At the ML-r2SCAN, quasi-harmonic to first order level, rhombohedral MnTiV₂Si (R3m, no. 160) shows an αV/3 at 300 K (r2SCAN) of 9 ppm/°C.
At the ML-r2SCAN+rVV10 with HSE06 band edges level, Vac_S in monoclinic HgAg₂GeTe₂S₂ (C2, no. 5) (in the growth that favours it most) (remark: further charges may be stable) shows a defect formation enthalpy with the Fermi energy at midgap of 0.9 eV.
At the ML-r2SCAN+rVV10 level, tetragonal ZrInAgS₄ (P4₁22, no. 91) shows a hole eff. mass of 1.0 m_0.
At the ML-r2SCAN with hybrid band edges level, amorphous Ga0.6Hf0.4O1.24N0.31 on SiGe3 (remark: a learned potential made the glass; this method failed a lab check) shows a conduction-edge offset (barrier for electrons) of 1.0 eV.
At the ML-r²SCAN level, a (114)-oriented tetragonal Cu₈Co surface (I4/mmm, no. 139) shows an energy of hydrogen adsorption with the regularized-restored SCAN (r²SCAN) functional of -0.4 eV.
According to ML-HSE06 with spin–orbit coupling, In0.75Ga0.25As0.75Sb0.25/Al0.5625Ga0.4375Sb on GaSb(001) (remark: this method failed a lab check) has a valence band lineup (In₀.₇₅Ga₀.₂₅As₀.₇₅Sb₀.₂₅ measured from Al₀.₅₆₂₅Ga₀.₄₃₇₅Sb) of -0.1 eV.
At the ML-r2SCAN+rVV10 with HSE06 band edges level, the cubic rubidium sulfide (111)/wurtz-kesterite Ag₂ZnSiS₄(010) heterojunction shows a valence band lineup (Rb₂S measured from Ag₂ZnSiS₄) of 2.2 eV.
At the ML-r²SCAN level, cubic ordered Mg₀.₂₅Zn₀.₇₅S (P-43m, no. 215) shows a bulk modulus K of 72 GPa.
According to ML-r2SCAN+U, V3O(PO4)3 (P21/m) has an estimated VBM–CBM gap of 1.1 eV.
According to ML-HSE06 with spin–orbit coupling, the gallium phosphide/Ge₀.₉₃₇₅Sn₀.₀₆₂₅ heterojunction on a (001) GaAs substrate (remark: this method failed a lab check) has a valence band lineup (GaP measured from Ge₀.₉₃₇₅Sn₀.₀₆₂₅) of -1.0 eV.
According to ML-r²SCAN, ScTi in contact with amorphous silica (remark: a learned potential made the glass) has a work per unit area to separate the interface without relaxation of 3.6 J m-2.
At the ML-r²SCAN level, a (210)-oriented cubic GaZnTi₆ surface (Pm-3, no. 200) shows a vacuum work function of 3.9 eV.